Estimates, from a fitted model

For each compound: ML-estimated band gap [electron-volts]; ML-estimated thermal conductivity λ [W/(m K)]; ML-estimated melting point [K]; ML-estimated enthalpy of formation [eV/atom]; ML-estimated bulk modulus [GPa]
BaAl2S4 (barium thioaluminate): 5.0 1.95 1600 -1.81 37.6
Cs2PdO2: 1.8 1.56 1100 -1.20 49.6
Ga5Cd4KTe12: 1.6 0.92 990 -0.52 25.6
BiCrBaO4 [I4mm, #107]: 1.9 1.51 1600 -2.26 71
ordered CsPbI0.5Br2.5: 2.3 0.244 810 -1.36 14.2
NaMnMo2O8: 2.4 1.73 1200 -2.05 48.3
La0.7Tb0.3P: 0.45 2.17 2300 -1.73 86
Lu0.6Tb0.4VO4: 3.6 6.5 2000 -3.15 136
YNaK2Cl6: 6.6 1.18 960 -2.43 19.4
CsGd0.95Tm0.05SiS4: 3.8 0.94 1400 -1.69 27.5
ScTl0.95K0.05Te2: 0.64 0.90 1400 -1.04 33.8
Si0.93Ge0.07: 1.0 40.4 1500 -0.05 93
Y0.99La0.01AgHfS4: 1.9 1.35 1600 -1.65 73
Ba2SbPSe5: 1.7 0.57 1100 -1.18 28.7
Ba2Mn0.9Fe0.1Se3: 2.0 1.16 1600 -1.83 41.9
Cs0.05K0.95CeS2: 2.5 1.89 1800 -2.16 42.0